Estimates from a network trained on simulations for known or invented materials (not simulated directly):

ML-r2SCAN+rVV10 gives TlCa₂Sb₅ [Pbam] a modulus of rigidity (G) of 16.4 GPa.
ML-DFT (r2SCAN) predicts that the (100) Cu₃Ca surface [I4/mmm] has a surface energy γ of 0.85 J/m2.
ML-r2SCAN+rVV10 gives Rb5ErTlAgTeBr14 [P21] a m_h* of 1.42 m_e.
ML-hybrid DFT (HSE06) predicts that AlCa₂F₈ [C2/m] has a predicted E_g of 2.11 eV.
ML-DFT (r2SCAN) gives the (121) surface of Li9Ti5Au6 [Pmmn] a surface energy γ of 1.07 J/m2.
ML-r2SCAN+U gives TePbO4 [P2/c] (remark: without LO-TO splitting) a highest optical phonon frequency at Γ of 735 1/cm.
ML-r2SCAN+rVV10 gives S₄₅Ge₃₈Si₁₇ glass (remark: a learned potential made the glass) a mass per unit volume of 3.13 g cm⁻³.
ML-r2SCAN+rVV10 predicts that the F4̄3m GaN(100)/P6₃mc PbI₂(0001) [4H polytype] interface (remark: this method failed a lab check) has an ideal work of separation of 0.72 J/m2.
ML-DFT (r2SCAN) predicts that amorphous Mg76Pt24 oxide (remark: a learned potential made the glass) has a predicted band gap including tail states of 3.05 eV.
an ML model of a dielectric-dependent hybrid+SOC predicts that the SrGeO₃/PbTiO₃ heterojunction on a (001) SrTiO₃ substrate (remark: this method failed a lab check) has a conduction band offset of PbTiO₃ with respect to SrGeO₃ of 1.29 eV.
ML-DFT (r2SCAN) predicts that Cu₈V₄Nb₄La₃Ca₃ [Immm] has a bulk modulus B_0 of 70 GPa.
an ML model of a dielectric-dependent hybrid+SOC gives PbHfO3/Sr0.5Pb0.5HfO3 on KTa0.75Nb0.25O3(001) (remark: this method failed a lab check) a conduction band offset of Sr₀.₅Pb₀.₅HfO₃ with respect to PbHfO₃ of 0.91 eV.
ML-DFT (r2SCAN) predicts that V₁₄NbSbO₄₀ [P1] has a bulk modulus B_0 of 42.2 GPa.
ML-DFT (r2SCAN) predicts that the (011) NbTaBaO₆ surface [P1̄] has a surface energy γ of 0.69 J/m2.
ML-r2SCAN+rVV10 predicts that Al₉₃N₇ glass (density 3.365 g/cm³) (remark: a learned potential made the glass) has an energy of formation ΔE_f of 0.08 eV per atom.
ML-DFT (r2SCAN) gives a dilute Hf impurity in Pd (palladium) an E_sol relative to the pure solute element of -3.78 eV.